Estimates for ideal, clean interfaces

{"compound": "C2/c Cu6Sn5(110) on Fd-3m Ge(100)", "method": "ML-estimated r2SCAN+rVV10", "remark": "this method failed a lab check: work of separation", "ideal work of separation (W_sep) [J m-2]": 1.52}
{"compound": "film of Pt(111) on Sr-terminated SrVO3(001)", "method": "ML-estimated r2SCAN+rVV10", "remark": "this method has passed no lab check, and failed one on pairs that react", "separation work [J m-2]": 1.62}